# Estimates from a network trained on simulations for possibly hypothetical materials

formula	method	remark	interfacial work of separation [J/m²]
bilayer of CaBi$_{2}$O$_{4}$	ML-r2SCAN+rVV10	this method failed a lab check	0.364
bilayer of Ta$_{4}$Co$_{2}$ISe$_{12}$	ML-r2SCAN+rVV10	this method failed a lab check	0.331
bilayer of AcTe$_{2}$S	ML-r2SCAN+rVV10	this method failed a lab check	0.367
bilayer of NbTe$_{2}$	ML-r2SCAN+rVV10	this method failed a lab check	0.452
bilayer of Bi$_{3}$Te$_{4}$	ML-r2SCAN+rVV10	this method failed a lab check	0.332
bilayer TcS3F	ML-r2SCAN+rVV10	this method failed a lab check	0.285
bilayer of CrGaSe$_{3}$	ML-r2SCAN+rVV10	this method failed a lab check	0.279
bilayer ThTe3	ML-r2SCAN+rVV10	this method failed a lab check	0.294
bilayer SnTeSe4	ML-r2SCAN+rVV10	this method failed a lab check	0.271
bilayer of TiOBr	ML-r2SCAN+rVV10	this method failed a lab check	0.232
bilayer HfS2	ML-r2SCAN+rVV10	this method failed a lab check	0.273
bilayer of Nb$_{3}$WTe$_{8}$	ML-r2SCAN+rVV10	this method failed a lab check	0.375
bilayer of CuC$_{2}$S$_{2}$O$_{6}$F$_{6}$	ML-r2SCAN+rVV10	this method failed a lab check	0.162
bilayer of TaRuTe$_{4}$	ML-r2SCAN+rVV10	this method failed a lab check	0.365
bilayer of V$_{2}$LiS$_{4}$	ML-r2SCAN+rVV10	this method failed a lab check	0.379
bilayer of Li$_{2}$TeO$_{3}$	ML-r2SCAN+rVV10	this method failed a lab check	0.274